Compound; Space group; Functional; Electron band mass [m_e]
triclinic Fr₆EuMg₂Br₁₂; P1, No. 1; ML-r2SCAN+rVV10; 0.36